Neural-network predictions for possibly hypothetical materials

Crystal  Symmetry  Theory  Shear modulus [GPa]
Cu3MgBi8O16  P-4m2  ML-r²SCAN+U  32.2
triclinic AuSb7Ti16F48  P1  ML-r²SCAN+rVV10  14.3
triclinic ScInSeO5  P-1  ML-r²SCAN+rVV10  38.5
Pd5Hg3Cd5S3  Pnn2  ML-r²SCAN+rVV10  24.2
cubic FeOsIrGe  F-43m  ML-r²SCAN  76
rhombohedral Eu2NiPuO6  R3  ML-r²SCAN  57
monoclinic NbSbO4  Cc  ML-r²SCAN  44.2
orthorhombic Zr15Co2Ge7PdPt7  Pnma  ML-r²SCAN  65
triclinic C12H12Br2CdN2O2  P-1  ML-r²SCAN+rVV10  6.1
triclinic ZrReB6WC2  P1  ML-r²SCAN  212
(AlF3)(SbF3)  P1  ML-r²SCAN+rVV10  25.4
tetragonal Ba2Pt4Fe3Sb  P-4m2  ML-r²SCAN  25.6